Estimated by a model fitted to DFT

compound, theory, work of separation [J/m²]
MgCu2-type HfMo2(110) on a face-centered cubic Au(100) substrate, estimated r2SCAN+rVV10, 4.19
Fd-3m YPt2(100) on Pa-3 PdAs2(100), estimated r2SCAN+rVV10, 2.42